* amorphous Zr78Al12Mg10 oxide: ML-r2SCAN (remark: a learned potential made the glass) static dielectric constant ε0 21.3
* NaZnPd2Se4 (space group Ima2): ML-HSEsol estimated electronic band gap 0.05 eV
* K2Sc2GeTe6 (space group R3): ML-HSE06 estimated electronic band gap 0.68 eV
* CaLaMnSbO₆ (space group Pc, no. 7), nitrogen-on-oxygen substitution: ML-r2SCAN with HSE06 band edges (remark: further charges may be stable) (0/-1) CTL above the VBM 1.22 eV
* In8B2Pt4Se17 (space group C2/m): ML-HSE06 estimated electronic band gap 0.47 eV
* ThGeO4 (space group Pmmn): ML-r2SCAN K0 176 GPa
* monoclinic LaVO₄, zirconium-on-lanthanum substitution: ML-HSE06 (remark: further charges may be stable) (+1/0) CTL above the VBM 3.75 eV
* amorphous As₁₇Te₅₇Se₂₆: ML-r2SCAN with HSE06's shift (remark: a learned potential made the glass; this method failed a lab check) estimated Tauc optical gap 0.71 eV